{"compound": "ZnIn2Se2S2", "space_group": "R-3m", "method": "ML-r2SCAN and r2SCAN+rVV10", "optical permittivity ε_opt": 6.33}
{"compound": "LiGaGe", "space_group": "F-43m", "system": "Li vacancy", "method": "ML-HSE", "remark": "further charges may be stable", "charge-state transition level (-/0) referenced to the VBM [eV]": 0.00}
{"compound": "BaTiAl", "space_group": "P-3m1", "method": "ML-r²SCAN", "predicted bandgap energy [eV]": 0.00}
{"compound": "cubic perovskite SrSiO₃", "system": "Pd substitutional on Si (PdSi)", "method": "an ML model of the study of a defect (r2SCAN, against HSE06's band edges, with one trapped carrier's self-interaction removed)", "remark": "further charges may be stable", "defect formation enthalpy at mid-gap EF under the growth conditions most favourable to the defect [eV]": -0.28}
{"compound": "La2 O5 Zn2", "space_group": "P4₂/m, No. 84", "method": "ML-r2SCAN+U", "εs": 18.5}
{"compound": "Co(C5H3ON4)(N3)·H2O", "space_group": "P21/c", "method": "ML-HSE", "predicted bandgap energy [eV]": 3.45}
{"compound": "Cs2WSe4", "space_group": "Pnma", "method": "ML-r2SCAN+rVV10", "predicted bandgap energy [eV]": 1.71}
{"compound": "Ge4Mo3WO16", "space_group": "P2/c", "method": "ML-r2SCAN+U", "predicted bandgap energy [eV]": 1.42}